Surrogate-model predictions

Compound	Case	Method	Remark	Result
tetragonal SrTiO3	nearest-neighbour configuration of interstitial Be and Be occupying one Ti site	ML-estimated HSE06	shallow levels aren't counted	ε(+2/0) referenced to the valence band edge 0.77 eV
wurtzite GaN	1NN complex of interstitial F with one Cu atom in place of a host Ga atom	surrogate HSE06	-	binding energy of the complex formed via Cu_Ga(-1) + F_i(+1) → Cu_Ga–F_i(0) 1.29 eV
c-BN	Ti substituting for B as a nearest neighbour of Ga at a site normally held by N	ML-HSE06	-	neutral binding energy 2.84 eV
zinc-blende GaP	single Ga vacancy and K on the Ga sublattice side by side	surrogate HSE06	shallow levels aren't counted	charge transition level (-2/-3) below the conduction band minimum 0.88 eV